Rough figures, taken from calculations and perturbed at random.

In the case of interfacial Mn occupying Al or Ga lattice sites in the Al0.5Ga0.5As/GaAs(001) heterostructure (1.56×10¹⁴ per cm²), the segregation energy E_seg from the Al0.5Ga0.5As interior from approximate HSE06 hybrid DFT is -0.01 eV.
The energy of segregation from the silicon interior to the interface obtained with approximate r2SCAN meta-GGA for P substituting for Ge or Si at the Si0.5Ge0.5/Si(111) heterointerface (0.65×10¹⁴ per cm²) (remark: the alloy is an ordered stand-in) is 0.0 eV.
For interfacial Sc occupying Ga or In lattice sites in the In0.25Ga0.75N/GaN(0001) heterostructure (2.85×10¹⁴ per cm²) (remark: a nearly equal site gives another shift), we find the approximate HSE06 hybrid DFT segregation energy E_seg from the In0.25Ga0.75N interior to be about -0.03 eV.
The approximate r2SCAN meta-GGA functional places the segregation energy E_seg from the Si0.75Ge0.25 interior for an interstitial copper impurity at the film-substrate interface of Si0.75Ge0.25 on Si(110) (1.19×10¹⁴ per cm²) (remark: the alloy is an ordered stand-in) at about 0.00 eV.
Evaluating the segregation energy E_seg from the In0.5Ga0.5P interior for interfacial Bi occupying As or P lattice sites in the In0.5Ga0.5P/GaAs(001) heterostructure (1.56×10¹⁴ per cm²) with approximate r2SCAN meta-GGA gives -0.07 eV.
System: an interstitial copper impurity at the film-substrate interface of Si0.5Ge0.5 on Si(110) (0.6×10¹⁴ per cm²) (remark: the alloy is an ordered stand-in); functional: approximate r2SCAN meta-GGA; segregation energy E_seg from the Si0.5Ge0.5 interior: about -0.14 eV.
Applied to Sn replacing Ge or Si at the interface between Ge and the Si(110) substrate (1.59×10¹⁴ per cm²), approximate HSE06 hybrid DFT gives the energy of segregation from the germanium interior to the interface as about 0.00 eV.
Modelling substitutional Ge on the Al, Ga or In site at the In0.5Al0.5As/In0.5Ga0.5As(001) heterointerface (1.44×10¹⁴ per cm²) with approximate r2SCAN meta-GGA, one finds that the segregation energy E_seg from the In0.5Al0.5As interior is about -0.11 eV.
The entry for interfacial Te occupying As or P lattice sites in the In0.5Al0.5As/InP(001) heterostructure (1.43×10¹⁴ per cm²) records the approximate r2SCAN meta-GGA segregation energy E_seg from the In0.5Al0.5As interior as -0.2 eV.
If you need the segregation energy E_seg from the GaAs interior for interfacial Si occupying Al or Ga lattice sites in the AlAs/GaAs(001) heterostructure (1.56×10¹⁴ per cm²), approximate HSE06 hybrid DFT gives -0.02 eV.
In approximate HSE06 hybrid DFT, the energy of segregation from the silicon interior to the interface associated with N replacing Ge or Si at the interface between Ge and the Si(001) substrate (1.69×10¹⁴ per cm²) (remark: another sort of site lies lower) is -0.04 eV.
